In place of calculations or measurements, all entries below give a machine-learned model's estimate of what the named method would yield. Some random noise has been added.

Method: ML-predicted r2SCAN+rVV10; property: relaxed separation energy per unit area; structure: the Pd(001)/SnO2(101) (rutile structure) junction incorporating O at an areal density of 10.4 nm^-2 (remark: this method failed a lab check: a work of adhesion's change between two substrates); value: 1.56 J/m2.
Turning to In(101) bonded to TiSi-ended Mn5Si3-type Ti5Si3(10-11) with 11.5 atoms/nm² of Mg in between (remark: not checked against measurements), the ML-predicted r2SCAN interfacial work of separation (both surfaces relaxed, impurity retained by the one that binds it more strongly) amounts to 1.27 J/m².
Using ML-predicted r2SCAN, we find that the relaxed adhesion energy (work per area to split the interface, minimized over which surface keeps the impurity) for the Mo(110)-on-polar orthorhombic hafnia-type HfO2(100) interface carrying H at a dose of 7.9e14 cm^-2 (remark: not checked against measurements) is about 0.97 J/m2.
Checked the ML-predicted r2SCAN work of separation (relaxed, with the impurity staying on whichever surface gives the lower energy) for Mo(110) deposited over C at a coverage of 0.33 ML on Mo-ended SrMoO3(001) (cubic perovskite structure) (remark: not checked against measurements) and got about 1.8 J/m2.
For Cu(001) on V2C(111) (ζ-Fe2N structure) with O at an areal density of 3.4 nm^-2 where the two meet (remark: not checked against measurements), the ML-predicted r2SCAN work of adhesion (energy per area to part the interface into relaxed surfaces, leaving the impurity where the energy is lower) is 1.8 J/m².
What does ML-predicted r2SCAN+rVV10 give for the work of separation (relaxed separated slabs minus the joined interface, per unit area, with the impurity on its preferred side) of the Ba(110)/rock salt-type TiN(110) interface with 10.9 atoms/nm² of C (remark: this method has passed no lab check, and failed one on pairs that react)? 1.7 J/m².
Checked the ML-predicted r2SCAN+rVV10 interfacial work of separation for the interface between Cu(111) and M′-fergusonite-type YTaO4(010) containing Al impurities at 7.5e14 cm⁻² (remark: this method failed a lab check: a work of adhesion's change between two substrates) and got 1.2 J/m².
Within ML-predicted r2SCAN+rVV10, the work of adhesion (energy per area to part the interface into relaxed surfaces, leaving the impurity where the energy is lower) for Au(001) in contact with spinel-type MgGa2O4(001) across an interface containing 2.9e14 atoms/cm² of N (remark: this method failed a lab check: a work of adhesion's change between two substrates) comes to 0.8 J/m².
Note on Tl(0001) bonded to rutile-type MgF2(101) with Mn impurities at 1.1e15 cm⁻² in between (remark: this method failed a lab check: a work of adhesion's change between two substrates): relaxed work of separation (impurity left on the energetically preferred surface) with ML-predicted r2SCAN+rVV10 is 0.35 J/m².
Checked the ML-predicted r2SCAN+rVV10 work of separation for Al(001) deposited over 8.4 atoms/nm² of O on rutile-type TiO2(110) (remark: this method failed a lab check: a work of adhesion's change between two substrates) and got about 2.2 J/m2.
If you need the work of adhesion (energy per area to part the interface into relaxed surfaces, leaving the impurity where the energy is lower) for the Sn(100)/Hf-ended aluminium diboride-type HfB2(0001) interface with 7.8 atoms/nm² of N (remark: this method has passed no lab check, and failed one on pairs that react), ML-predicted r2SCAN+rVV10 gives about 1.1 J/m2.
In this work, the relaxed work of adhesion for Cu(111) on N-ended tungsten carbide-type TaN(10-12) with 1.2e15 C atoms per square centimetre where the two meet (remark: not checked against measurements) at the ML-predicted r2SCAN level is 1.97 J/m².
Checked the ML-predicted r2SCAN+rVV10 relaxed film-substrate work of separation for Rh(001) bonded to MoN(10-11) (δ-MoN structure) with a sheet density of 2.3e14 O atoms per cm² in between (remark: this method has passed no lab check, and failed one on pairs that react) and got 3.2 J/m2.
As for a layer of Cu(111) on a substrate of B-ended rhenium diboride-type ReB2(0001) with S at 13.8 atoms per nm² sandwiched between them (remark: not checked against measurements), the relaxed work of separation (cost per unit area of detaching the film, with the impurity on the more favourable face) with ML-predicted r2SCAN comes out at about 0.5 J/m².
In the ML-predicted r2SCAN description of Au(111) on rock salt-type NbN(001) with 12.2 P atoms per square nanometre where the two meet (remark: not checked against measurements), the film-substrate work of separation (including relaxation, with the impurity remaining on the surface where it is more stable) is 0.66 J/m².
